Calculated results with some random noise added

crystal  symmetry  system  method  remark  result
polar orthorhombic HfO2  -  F on O's site next to interstitial O  approximate HSE06  F_O–O_i(-1) has rearranged away from the named sites  pair binding energy at total charge -1 1.01 eV
zinc-blende GaAs  F-43m  substitutional Si on the As sublattice paired with Sn at a Ga site  approximate HSE06  -  neutral-state association energy 1.95 eV
β-Ga2O3  -  Zn at a Ga site next to Zn in place of one Ga atom  approximate HSE06  -  binding energy for Zn_Ga(0) + Zn_Ga(0) → Zn_Ga–Zn_Ga(0) 0.47 eV
C  Fd-3m  nearest-neighbour pair of one Mg atom in place of a host C atom and substitutional Ge on the C site  approximate HSE06  -  complex binding energy for total charge 0 2.93 eV